# Predictions of a model fitted to DFT

Task: estimate the ML-r2SCAN+rVV10 result for glassy Sb–Te–Se–S (38 at.% Sb, 26 at.% Te, 12 at.% Se and 24 at.% S) (remark: a learned potential made the glass).
Answer: Young's modulus 20.2 GPa

Q: What does ML-r2SCAN+rVV10 give for glassy Y–Nb–Sb–Te (7 at.% Y, 6 at.% Nb, 14 at.% Sb and 73 at.% Te) (remark: a learned potential made the glass)?
A: The Young's modulus is 22.7 GPa.

Task: estimate the ML-r2SCAN meta-GGA result for melt-quenched amorphous Fe–P (67 at.% Fe and 33 at.% P) (remark: a learned potential made the glass; the modulus is about 15% above a fully relaxed glass's).
Answer: Young's modulus 156 GPa

Task: estimate the ML-r2SCAN+rVV10 result for glassy Si-Ca-O-N (cation ratio Si:Ca = 88:12, N/(N+O) = 0.33) (remark: a learned potential made the glass).
Answer: Young's modulus 113 GPa

Q: What does ML-r2SCAN+rVV10 give for glassy SiAlZrLaOx (Si:Al:Zr:La = 35:30:23:12) (remark: a learned potential made the glass)?
A: The Young's modulus is 96 GPa.

Q: What does ML-r2SCAN+rVV10 give for amorphous K49P27As24 oxide (remark: a learned potential made the glass)?
A: The Young's modulus is 27.0 GPa.

Q: What does ML-r2SCAN+rVV10 give for glassy Al–N–Te (25 at.% Al, 18 at.% N and 57 at.% Te, 2.576 g/cm3) (remark: a learned potential made the glass)?
A: The Young's modulus is 50.4 GPa.

Q: What does ML-r2SCAN+rVV10 give for glassy Ge–P–Se (11 at.% Ge, 60 at.% P and 29 at.% Se) (remark: a learned potential made the glass)?
A: The Young's modulus is 25.3 GPa.

Q: What does ML-r2SCAN+rVV10 give for amorphous Si56Zr44 oxide (remark: a learned potential made the glass)?
A: The Young's modulus is 82 GPa.

Task: estimate the ML-r2SCAN+rVV10 result for glassy TiZnBOx (Ti:Zn:B = 49:43:8) (remark: a learned potential made the glass).
Answer: Young's modulus 105 GPa

Task: estimate the ML-r2SCAN+rVV10 result for amorphous Nb75Ta25 oxide (remark: a learned potential made the glass).
Answer: Young's modulus 70 GPa

Q: What does ML-r2SCAN+rVV10 give for glassy Sb–Te–S (17 at.% Sb, 69 at.% Te and 14 at.% S) (remark: a learned potential made the glass)?
A: The Young's modulus is 19.9 GPa.

Task: estimate the ML-r2SCAN+rVV10 result for glassy GaZnOx (Ga:Zn = 61:39) (remark: a learned potential made the glass).
Answer: Young's modulus 100 GPa

Q: What does ML-r2SCAN+rVV10 give for glassy Ge–Si–As–Se (15 at.% Ge, 21 at.% Si, 18 at.% As and 46 at.% Se) (remark: a learned potential made the glass)?
A: The Young's modulus is 22.6 GPa.

Task: estimate the ML-r2SCAN+rVV10 result for glassy tantalum gallium oxide (Ga/(Ta+Ga) = 0.08) (remark: a learned potential made the glass).
Answer: Young's modulus 90 GPa

Task: estimate the ML-r2SCAN+rVV10 result for glassy Ge-Al-Hf-O-N (cation ratio Ge:Al:Hf = 41:40:19, N/(N+O) = 0.39) (remark: a learned potential made the glass).
Answer: Young's modulus 144 GPa

Q: What does ML-r2SCAN+rVV10 give for glassy In-Sn-Ga-O (cation ratio In:Sn:Ga = 38:31:31) (remark: a learned potential made the glass)?
A: The Young's modulus is 118 GPa.

Task: estimate the ML-r2SCAN+rVV10 result for amorphous Ba59Sn41 oxide (remark: a learned potential made the glass).
Answer: Young's modulus 53 GPa

Q: What does ML-r2SCAN meta-GGA give for melt-quenched amorphous W–Fe–Al (46 at.% W, 46 at.% Fe and 8 at.% Al) (remark: a learned potential made the glass; the modulus is about 15% above a fully relaxed glass's)?
A: The Young's modulus is 179 GPa.

Q: What does ML-r2SCAN+rVV10 give for glassy Zn-Sn-O (cation ratio Zn:Sn = 72:28) (remark: a learned potential made the glass)?
A: The Young's modulus is 107 GPa.

Q: What does ML-r2SCAN+rVV10 give for glassy WSiLaAlOx (W:Si:La:Al = 42:31:16:11) (remark: a learned potential made the glass)?
A: The Young's modulus is 46.2 GPa.

Q: What does ML-r2SCAN+rVV10 give for glassy SnWGeOx (Sn:W:Ge = 63:22:15) (remark: a learned potential made the glass)?
A: The Young's modulus is 89 GPa.

Task: estimate the ML-r2SCAN+rVV10 result for melt-quenched amorphous AgZnIn (atomic ratio Ag:Zn:In = 50:40:10) (remark: a learned potential made the glass).
Answer: Young's modulus 63 GPa

Task: estimate the ML-r2SCAN meta-GGA result for melt-quenched amorphous Fe–Al–Ni (69 at.% Fe, 23 at.% Al and 8 at.% Ni) (remark: a learned potential made the glass; the modulus is about 15% above a fully relaxed glass's).
Answer: Young's modulus 141 GPa